Task: estimate the ML-r²SCAN+rVV10 shifted to the HSE06 gap result for CsK₂YCl₆ (R3, rhombohedral).
Answer: ideal PCE at 0.5 μm absorber thickness (direct transitions only) 0.0 %